Estimated by a model fitted to DFT

Rb2SnCl6(110) [Fm-3m] with a Li(110) [Im-3m] overlayer was studied in estimated r2SCAN+rVV10 (remark: this method failed a lab check: work of separation), where its work of separation equals 1.5 J m-2.
SrTe(100) [Fm-3m] with a MgCN2(01-12) [R-3m] overlayer was studied in estimated r2SCAN+rVV10, where its work of separation equals 0.3 J m-2.